At the ML-r2SCAN+rVV10 level, a (010)-oriented surface of Pd2Pt in C2/m, #12 shows a work function Φ of 5.15 eV.
According to ML-DFT (r2SCAN), a (001)-oriented surface of Fe2Ni5 in I4/mmm, #139 has a work function Φ of 4.60 eV.
At the ML-DFT (r2SCAN) level, a (113)-oriented surface of FeRh12Ir3 in P4/mmm, #123 shows a work function Φ of 5.05 eV.
At the ML-r2SCAN+rVV10 level, the (112) surface of K2SrTe2Sn2 in I41/amd shows a work function Φ of 3.02 eV.
According to ML-DFT (r2SCAN), a (111)-oriented surface of Y2ReOs in Fm-3m, #225 has a work function Φ of 2.98 eV.
At the ML-DFT (r2SCAN) level, a (20-21)-oriented surface of Sc6In2N in P-3m1, #164 shows a work function Φ of 3.61 eV.
According to ML-DFT (r2SCAN), a (101)-oriented surface of Ru4Zn3Ga in P4/mmm, #123 has a work function Φ of 4.51 eV.
According to ML-DFT (r2SCAN), a (10-10)-oriented surface of Ni2B3 in P63/mmc, #194 has a work function Φ of 5.16 eV.